# Approximate values from a learned model for materials that may not exist (not simulated directly)

ML-PBEsol+U gives triclinic Ca6Cu3NiO14 (P-1) (remark: without LO-TO splitting) a maximum zone-center phonon frequency (no LO-TO splitting) of 667 cm-1. ML-r²SCAN gives triclinic ordered Ba0.5Sr0.5MgIrO6 (P-1) (remark: without LO-TO splitting) a maximum zone-center phonon frequency (no LO-TO splitting) of 816 cm-1. ML-r²SCAN gives orthorhombic Zr4NiCu (Cmmm) (remark: without LO-TO splitting) a maximum zone-center phonon frequency (no LO-TO splitting) of 227 cm-1. ML-r²SCAN gives monoclinic La2OSe2 (P21/c) (remark: without LO-TO splitting) a maximum zone-center phonon frequency (no LO-TO splitting) of 400 cm-1.